Machine-learning estimates for known or invented materials (not first-principles results):

tetragonal C16H16BNaO20 (space group No. 82)
functional: ML-HSE
estimated energy band gap: 5.20 eV

tetragonal Ta2Ir5W (space group No. 139)
functional: ML-r²SCAN
free-carrier plasma frequency: 5.24 eV

(110) tetragonal La2AuGa7 surface (space group No. 99)
functional: ML-BEEF-vdW, on RPBE's structures
E_ads(H) from BEEF-vdW: -0.09 eV

LaAl0.25Y0.75O3/LaSc0.25In0.75O3 on Ba0.5Pb0.5Hf0.25Sn0.75O3(001)
functional: an ML model of a dielectric-dependent hybrid + spin-orbit coupling
remark: this method failed a lab check
CBO (LaSc0.25In0.75O3 relative to LaAl0.25Y0.75O3): -1.11 eV

orthorhombic BaB2Se6 (space group No. 64), point defect As(Se), in the growth that favours it most
functional: ML-r2SCAN with HSE06 band edges
remark: further charges may be stable
defect formation enthalpy with the Fermi energy at midgap: 1.26 eV

Tb5InAg5Se6O6 (space group Amm2)
functional: ML-r2SCAN+rVV10
free-carrier plasma frequency: 1.82 eV

(111) monoclinic Sr4Ti5Ge4O22 surface (space group No. 12), from the bulk band edges
functional: ML-HSE
ionization potential: 7.24 eV

(100) orthorhombic Cs2WS4 surface (space group No. 62)
functional: ML-r2SCAN+rVV10
specific surface energy: 0.24 J/m^2